Formula	Functional	Density [g cm⁻³]
amorphous Ge25Te75	an ML model of a learned potential	5.33
glassy Al<sub>0.42</sub>Si<sub>0.31</sub>La<sub>0.27</sub>O<sub>1.1</sub>N<sub>0.37</sub>	an ML model of a learned potential	4.04
glassy Si<sub>0.83</sub>Ti<sub>0.09</sub>Y<sub>0.08</sub>O<sub>1.55</sub>N<sub>0.27</sub>	an ML model of a learned potential	2.64
glassy Si<sub>0.53</sub>Nb<sub>0.47</sub>O<sub>1.26</sub>N<sub>0.65</sub>	an ML model of a learned potential	3.86
glassy SiO<sub>2</sub>–La<sub>2</sub>O<sub>3</sub>–Al<sub>2</sub>O<sub>3</sub> (83.7 mol% SiO<sub>2</sub>, 14 mol% La<sub>2</sub>O<sub>3</sub>, 2.3 mol% Al<sub>2</sub>O<sub>3</sub>)	an ML model of a learned potential	3.26
glassy Si<sub>10</sub>As<sub>6</sub>Te<sub>55</sub>S<sub>29</sub> (at.%)	an ML model of a learned potential	4.41
amorphous Si77Mg16Ti7 oxide	an ML model of a learned potential	2.31
amorphous Ge26Sb12Te49Se13	an ML model of a learned potential	5.34
glassy SiO<sub>2</sub>–Ta<sub>2</sub>O<sub>5</sub>–Y<sub>2</sub>O<sub>3</sub>–TiO<sub>2</sub> (67.5 mol% SiO<sub>2</sub>, 18.1 mol% Ta<sub>2</sub>O<sub>5</sub>, 6.9 mol% Y<sub>2</sub>O<sub>3</sub>, 7.5 mol% TiO<sub>2</sub>)	an ML model of a learned potential	4.03
glassy Al<sub>25</sub>Ge<sub>18</sub>As<sub>16</sub>Te<sub>41</sub> (at.%)	an ML model of a learned potential	4.76
glassy Ge<sub>41</sub>As<sub>3</sub>Se<sub>51</sub>S<sub>5</sub> (at.%)	an ML model of a learned potential	4.37
glassy As<sub>27</sub>Te<sub>22</sub>Se<sub>51</sub> (at.%)	an ML model of a learned potential	4.64
amorphous Si68Sc28Ti4 oxide	an ML model of a learned potential	2.55
glassy Si<sub>16</sub>Sb<sub>8</sub>Te<sub>27</sub>Se<sub>49</sub> (at.%)	an ML model of a learned potential	4.31
glassy Mg<sub>0.59</sub>Si<sub>0.41</sub>O<sub>0.76</sub>N<sub>0.43</sub>	an ML model of a learned potential	2.84
amorphous Cu89Mg11 oxynitride with 26% N	an ML model of a learned potential	4.02
glassy La<sub>0.57</sub>Si<sub>0.43</sub>O<sub>0.95</sub>N<sub>0.51</sub>	an ML model of a learned potential	5.11
amorphous Si67Mg30Ti3 oxynitride with 37% N	an ML model of a learned potential	2.74
glassy SiO<sub>2</sub>–MgO–Al<sub>2</sub>O<sub>3</sub> (68 mol% SiO<sub>2</sub>, 28.9 mol% MgO, 3.1 mol% Al<sub>2</sub>O<sub>3</sub>)	an ML model of a learned potential	2.41
amorphous Ti45Si45Sr10 oxide	an ML model of a learned potential	3.21
glassy Ge<sub>11</sub>As<sub>26</sub>Sb<sub>15</sub>Se<sub>48</sub> (at.%)	an ML model of a learned potential	4.59
glassy Al<sub>2</sub>O<sub>3</sub>–Y<sub>2</sub>O<sub>3</sub>–TiO<sub>2</sub>–Ta<sub>2</sub>O<sub>5</sub> (45.5 mol% Al<sub>2</sub>O<sub>3</sub>, 26.8 mol% Y<sub>2</sub>O<sub>3</sub>, 21.4 mol% TiO<sub>2</sub>, 6.2 mol% Ta<sub>2</sub>O<sub>5</sub>)	an ML model of a learned potential	4.31
amorphous Ge44Te56	an ML model of a learned potential	5.47
glassy GeO<sub>1.85</sub>N<sub>0.1</sub>	an ML model of a learned potential	3.26
amorphous S33Ge67	an ML model of a learned potential	4.06
glassy Si<sub>0.37</sub>Ta<sub>0.32</sub>Al<sub>0.31</sub>O<sub>1.11</sub>N<sub>0.6</sub>	an ML model of a learned potential	4.76
glassy Ga<sub>7</sub>Si<sub>13</sub>As<sub>45</sub>Te<sub>35</sub> (at.%)	an ML model of a learned potential	4.74
amorphous Al42Y33Si25 oxide	an ML model of a learned potential	3.59
glassy SiO<sub>2</sub>–La<sub>2</sub>O<sub>3</sub>–Ta<sub>2</sub>O<sub>5</sub> (85.1 mol% SiO<sub>2</sub>, 8.6 mol% La<sub>2</sub>O<sub>3</sub>, 6.3 mol% Ta<sub>2</sub>O<sub>5</sub>)	an ML model of a learned potential	3.36
glassy Si<sub>0.65</sub>Y<sub>0.22</sub>Al<sub>0.13</sub>O<sub>1.09</sub>N<sub>0.49</sub>	an ML model of a learned potential	3.30
glassy SiO<sub>2</sub>–MgO (93 mol% SiO<sub>2</sub>, 7 mol% MgO)	an ML model of a learned potential	2.21
amorphous Si66Cu34 oxynitride with 37% N	an ML model of a learned potential	3.05